Approximate values from a learned model (not simulated directly).

Calculations on amorphous Nb-Zr-O (cation ratio Nb:Zr = 64:36) with ML-r2SCAN+rVV10 (remark: a learned potential made the glass) yield a Young modulus of 90 GPa. With ML-r2SCAN+rVV10, we obtain for amorphous Si₃₂.₆Al₃.₆O₄₉.₇N₁₄ (remark: a learned potential made the glass) a Young modulus of 107 GPa. With ML-r2SCAN+rVV10, we obtain for amorphous Hf-Al-Ti-Zr-O (cation ratio Hf:Al:Ti:Zr = 72:11:11:6) (remark: a learned potential made the glass) a Young modulus of 148 GPa. With ML-r2SCAN+rVV10, we obtain for amorphous Nb-B-Si-Hf-O (cation ratio Nb:B:Si:Hf = 34:29:22:15) (remark: a learned potential made the glass) a Young modulus of 62 GPa.